MgIrMn (Imma)
functional: ML-r2SCAN
formation enthalpy with spin-orbit coupling: -0.36 eV per atom